## amorphous Hf41Si27Zr18Ti14 oxynitride with 49% N
ML-r²SCAN results
remark: a learned potential made the glass
ε_s: 20.8

## amorphous Si24Se37P39
ML-r²SCAN results
remark: a learned potential made the glass
ε_s: 7.37

## amorphous Sn43Si37Co20 oxide
ML-r²SCAN results
remark: a learned potential made the glass
ε_s: 9.4

## amorphous Si88N12 oxide
ML-r²SCAN results
remark: a learned potential made the glass
ε_s: 4.04

## amorphous Te53La38Al9 oxide
ML-r²SCAN results
remark: a learned potential made the glass
ε_s: 17.4

## a-SiCaTiON (29.4 at.% Si, 8.3 at.% Ca, 3.7 at.% Ti, 26.3 at.% O and 32.2 at.% N)
ML-r²SCAN results
remark: a learned potential made the glass
ε_s: 10.0

## amorphous aluminum phosphorus silicon oxide (Al₀.₆₉P₀.₂₂Si₀.₀₉O₁.₇₆₅)
ML-r²SCAN results
remark: a learned potential made the glass
ε_s: 6.38

## a-Sc₂N₃ (density 2.385 g/cm³)
ML-r²SCAN results
remark: a learned potential made the glass
ε_s: 20.9